{"compound": "Zn₈Hf₇Li", "space_group": "P4/mmm", "method": "ML-DFT (r2SCAN)", "estimated energy gap [eV]": 0.0}
{"compound": "NaCsS₂O₃·H₂O", "space_group": "Pc", "method": "ML-DFT (r2SCAN)", "electron band mass [m₀]": 1.4}
{"compound": "Li3Ti3Sb4Pd7", "space_group": "Im-3m", "method": "ML-r²SCAN+rVV10", "bulk modulus B [GPa]": 120}
{"compound": "NbTa on a-ZrO₂, interfacial oxygen 4.5 nm⁻²", "method": "ML-DFT (r2SCAN)", "remark": "a learned potential made the glass", "unrelaxed W_sep [J m-2]": 3.5}
{"compound": "Pd₂BaCsSb₂", "space_group": "P3̄m1", "method": "ML-r²SCAN+rVV10", "bulk modulus B [GPa]": 43}
{"compound": "I4/m Nb5Se4(110) on F-43m GaAs(111)A, fit 3", "method": "ML-r²SCAN+rVV10", "remark": "this method failed a lab check", "work of separation [J m-2]": 0.9}
{"compound": "Sc3WN5", "space_group": "I-4m2", "method": "ML-DFT (r2SCAN)", "formation energy per atom [eV/atom]": -1.5}
{"compound": "amorphous Zr67Hf24Ge9 oxide", "method": "ML-r²SCAN+rVV10", "remark": "a learned potential made the glass", "E-modulus [GPa]": 136}
{"compound": "Be₃TeS₂", "space_group": "P3₁", "method": "ML-DFT (r2SCAN)", "clamped-ion permittivity ε_∞ computed with the r2SCAN functional": 5.7}
{"compound": "In₀.₁₂₅Ga₀.₈₇₅As₀.₆₂₅Sb₀.₃₇₅/InP heterojunction (substrate: InP(001))", "method": "ML-HSE06 + spin-orbit coupling", "remark": "this method failed a lab check", "barrier height for electrons going from In₀.₁₂₅Ga₀.₈₇₅As₀.₆₂₅Sb₀.₃₇₅ to InP [eV]": 0.0}
{"compound": "Li₇N₂I", "space_group": "R3m", "method": "ML-DFT (r2SCAN)", "isotope-pure κ_ph at T = 300 K, averaged over directions (BTE, r2SCAN) [W/m-K]": 2.5}
{"compound": "PtIn₂/α-Ga₂O₃(0001) interface", "method": "ML-r²SCAN with HSE06 band edges", "remark": "this method failed a lab check", "electron Schottky barrier [eV]": 1.4}
{"compound": "Ga₃YSe₃I₇", "space_group": "C2/c", "method": "ML-r²SCAN+rVV10", "estimated energy gap [eV]": 1.2}
{"compound": "Nd₆Ge₃Se₁₄", "space_group": "R3", "method": "ML-r²SCAN+rVV10", "electron band mass [m₀]": 1.1}
{"compound": "NbScO₄", "space_group": "Pnc2", "system": "Mo(Nb) center", "method": "ML-hybrid DFT (HSE06)", "remark": "further charges may be stable", "ε(+1/0) − E_v [eV]": 3.2}
{"compound": "Ta(110)/SnO₂(101) stack", "method": "ML-r²SCAN+rVV10 with HSE06 band edges", "electron Schottky barrier [eV]": -0.3}
{"compound": "Ga₅AlSr₃Ba₂", "space_group": "P6̄m2", "method": "ML-DFT (r2SCAN)", "modulus of elasticity in shear [GPa]": 19}
{"compound": "amorphous HfSnGaOx (Hf:Sn:Ga = 73:22:5)", "method": "ML-r²SCAN+rVV10", "remark": "a learned potential made the glass", "energy of formation from the elements [eV/atom]": -3.2}
{"compound": "monolayer GeSe on AuIn2(111)", "method": "ML-r²SCAN+rVV10 with HSE06 band edges", "remark": "this method failed a lab check", "electron Schottky barrier [eV]": 0.8}
{"compound": "orthorhombic SrH₂(100)/spinel MgSc₂S₄(110) heterojunction", "method": "ML-r²SCAN+rVV10 with HSE06 band edges", "barrier height for holes going from SrH₂ to MgSc₂S₄ [eV]": 0.3}
{"compound": "amorphous Si-Y-Ca-O-N (cation ratio Si:Y:Ca = 75:14:11, N/(N+O) = 0.47)", "method": "ML-r²SCAN with HSE06's shift", "remark": "a learned potential made the glass; this method failed a lab check", "estimated optical band gap (Tauc) [eV]": 4.8}
{"compound": "tetragonal K₂PtCl₄(001) on top of tetragonal CuInSe₂(110)", "method": "ML-r²SCAN+rVV10", "remark": "this method failed a lab check", "work of separation [J m-2]": 0.2}
{"compound": "Hf₃PuTe₂Se₆", "space_group": "P1", "system": "300 K", "method": "ML-r²SCAN+rVV10", "k_L (no isotope scattering) [W/m-K]": 3.1}
{"compound": "amorphous niobium phosphorus oxide (Nb₀.₇₁P₀.₂₉O₂.₅)", "method": "ML-r²SCAN+rVV10", "remark": "a learned potential made the glass", "E-modulus [GPa]": 59}